At the ML-r²SCAN level, orthorhombic Ce3RhTa2 (space group Pmmm) shows an elastic stiffness constant C13 of 53 GPa.
According to ML-r²SCAN, tetragonal Au4CuTi5 (space group P4/mmm) has an elastic stiffness constant C13 of 123 GPa.
According to ML-r²SCAN, tetragonal AgF4La2Pd3 (space group P-4m2) has an elastic stiffness constant C13 of 73 GPa.
At the ML-r2SCAN+rVV10 level, CuB6N2H4OCl (space group Ima2) shows an elastic stiffness constant C13 of 18 GPa.
At the ML-r2SCAN+rVV10 level, tetragonal ordered Hg0.5Mg0.5SnSb2 (space group I-4) shows an elastic stiffness constant C13 of 35 GPa.
At the ML-r²SCAN level, trigonal Ge4LiNaO12Zn3 (space group P3) shows an elastic stiffness constant C13 of 52 GPa.
According to ML-r²SCAN, orthorhombic Al9PuTa4 (space group Pccm) has an elastic stiffness constant C13 of 68 GPa.
At the ML-r²SCAN level, rhombohedral CsSbSe2 (space group R-3) shows an elastic stiffness constant C13 of 10 GPa.
At the ML-r²SCAN level, La3Mg3Si (space group Imm2) shows an elastic stiffness constant C13 of 25 GPa.
According to ML-r²SCAN, orthorhombic Cu3Mg2O5 (space group Cmmm) has an elastic stiffness constant C13 of 74 GPa.
At the ML-r²SCAN level, W2Co5Ga3 (space group R-3m) shows an elastic stiffness constant C13 of 130 GPa.
At the ML-r²SCAN level, monoclinic In6LaZr (space group C2/m) shows an elastic stiffness constant C13 of 42 GPa.
At the ML-r²SCAN level, rhombohedral AsGeSc2 (space group R-3m) shows an elastic stiffness constant C13 of 61 GPa.
At the ML-r²SCAN level, hexagonal Mg5Tc2 (space group P6_3/mmc) shows an elastic stiffness constant C13 of 36 GPa.
At the ML-r²SCAN level, tetragonal CoRuSc2Zr (space group I-4m2) shows an elastic stiffness constant C13 of 75 GPa.
At the ML-r²SCAN level, monoclinic Al3PdY (space group P2_1/m) shows an elastic stiffness constant C13 of 71 GPa.
According to ML-r²SCAN, rhombohedral NS3Se3Tm8 (space group R-3m) has an elastic stiffness constant C13 of 63 GPa.
According to ML-r²SCAN, tetragonal GeMn5Ni4 (space group P4/mmm) has an elastic stiffness constant C13 of 115 GPa.
According to ML-r2SCAN+U and HSE06, rhombohedral B4InMo3O12 (space group R32) has an elastic stiffness constant C13 of 119 GPa.
At the ML-r²SCAN level, tetragonal AsLa2Ni4S3 (space group P4/mmm) shows an elastic stiffness constant C13 of 85 GPa.
According to ML-r2SCAN+rVV10, rhombohedral C16H12F3NO2 (space group R3) has an elastic stiffness constant C13 of 9 GPa.
At the ML-r²SCAN level, orthorhombic CuMgRu2Tb2 (space group Amm2) shows an elastic stiffness constant C13 of 79 GPa.
At the ML-r²SCAN level, trigonal Ag3Cu7SnTi3 (space group P3m1) shows an elastic stiffness constant C13 of 84 GPa.
At the ML-r2SCAN+U level, rhombohedral Co5O8Rh (space group R-3m) shows an elastic stiffness constant C13 of 153 GPa.
At the ML-r²SCAN level, hexagonal Ag5Mg2Zn2 (space group P-6m2) shows an elastic stiffness constant C13 of 54 GPa.
At the ML-r²SCAN level, monoclinic La4PdPt3 (space group Pc) shows an elastic stiffness constant C13 of 68 GPa.
At the ML-r²SCAN level, rhombohedral Fr4O10PtSrTe3 (space group R-3m) shows an elastic stiffness constant C13 of 20 GPa.
According to ML-r²SCAN, hexagonal Ga2Rh3Yb (space group P6/mmm) has an elastic stiffness constant C13 of 118 GPa.
At the ML-r²SCAN level, SrCu8Se4 (space group I4/m) shows an elastic stiffness constant C13 of 50 GPa.
At the ML-r2SCAN+U level, monoclinic Cr3F6H2K2 (space group P2_1/c) shows an elastic stiffness constant C13 of 27 GPa.
According to ML-r²SCAN, tetragonal Pd5SeZn (space group P4/mmm) has an elastic stiffness constant C13 of 129 GPa.
At the ML-r²SCAN level, orthorhombic Ag2NaTl (space group Pmma) shows an elastic stiffness constant C13 of 30 GPa.